| Formula | Theory | Remark | Tensile modulus [GPa] |
|---|---|---|---|
| amorphous Co41W41B13Zr5 | ML-r2SCAN meta-GGA | a learned potential made the glass; the modulus is about 15% above a fully relaxed glass's | 200 |
| amorphous Zr-Al-Hf-O-N (cation ratio Zr:Al:Hf = 58:29:13, N/(N+O) = 0.5) | ML-r2SCAN+rVV10 | a learned potential made the glass | 156 |
| amorphous Fe54Ca30Zr16 | ML-r2SCAN meta-GGA | a learned potential made the glass; the modulus is about 15% above a fully relaxed glass's | 45.9 |
| amorphous Nb32Hf28Ti23Zr17 oxide | ML-r2SCAN+rVV10 | a learned potential made the glass | 114 |